Learned estimates of DFT results (not simulated directly):

Formula  Symmetry  Case  Theory  Result
Li-La-Pd compound Li<sub>3</sub>LaPd<sub>2</sub>  C2/m, no. 12  -  ML-DFT (r2SCAN)  ε<sub>2</sub> at 3 eV excluding the intraband (Drude) term 9.6
Sr2Ti4O9F2  C2/m  -  ML-r2SCAN shifted to the HSE06 gap  predicted optical absorption onset relative to E<sub>g</sub> 0.235 eV
Zr-Rh-Au-Al compound Zr<sub>3</sub>RhAu<sub>2</sub>Al<sub>3</sub>  P-62m, no. 189  -  ML-DFT (r2SCAN)  fraction of daylight transmitted by a 10-nm-thick film 24.6 %
Sr2LaTa3O11  Immm  neutral Ta vacancy, Ta-rich  ML-DFT (r2SCAN)  unrelaxed defect formation energy 20.3 eV
CoInAs  F-43m  -  ML-DFT (r2SCAN)  volumetric mass density 7.74 g/cc
Mo<sub>3</sub>C<sub>2</sub>H  I-4, no. 82  -  ML-DFT (r2SCAN)  C33 488 GPa
La2TiIr3Al4  P-4m2  -  ML-DFT (r2SCAN)  r.m.s. Fermi speed 3.27 ×10⁵ m/s
NiTa<sub>2</sub>O<sub>6</sub> (nickel tantalate)  P-31m, no. 162  (11-21) facet  ML-r2SCAN+U  predicted surface electronic gap 3.05 eV